# ML estimates for known or invented materials (not simulated directly)

ML-DFT-r2SCAN run on Ir8Fe3Ge (#189) finished: predicted energy band gap = 0.00 eV
ML-r2SCAN+rVV10 with HSE06 band edges run on film of Fe(110) on sinoite-type Si2N2O(110) finished: Schottky barrier height for electrons = 3.89 eV
ML-HSE06+SOC run on In0.5Ga0.5As0.5Sb0.5–In0.5625Ga0.4375P heterointerface, pseudomorphic on AlAs0.375Sb0.625(001) (remark: this method failed a lab check) finished: conduction band offset ΔEc (positive if lower in In0.5Ga0.5As0.5Sb0.5) = 0.14 eV
ML-r2SCAN+rVV10 run on SnBiSe (#12) finished: shear modulus G = 12.4 GPa